Formula; Symmetry; Functional; Remark; Result
Ca2ZrWO6; P21/c; ML-r2SCAN+U; -; hole effective mass 5 mₑ
amorphous Sn53In38Y9 oxide; -; ML-r2SCAN with HSE06's shift; "a learned potential made the glass; this method failed a lab check"; estimated band gap energy by the Tauc method 2.4 eV